| formula | space group | case | method | adsorption energy of H2O by r2SCAN [eV] |
|---|---|---|---|---|
| Ba7Pt5Ru | Cmcm | (112) surface | ML-DFT (r2SCAN) | -0.79 |